Surrogate-model predictions

Compound  Theory  Remark  Work of separation W_sep [J m⁻²]
P6/mmm ThNi2(0001)/P63/mmc cobalt(0001)  ML-estimated r2SCAN+rVV10  -  4.1
I4/m Zr5Te4(110)/R-3m strontium cyanamide (01-12)  ML-estimated r2SCAN+rVV10  this method failed a lab check: work of separation  0.8